ML-DFT (r2SCAN) gives ScRh2Sn intermetallic [Fm-3m] a shear modulus of 51 GPa. ML-DFT (r2SCAN) gives VOI2Br [C2/m] a shear modulus of 7.3 GPa.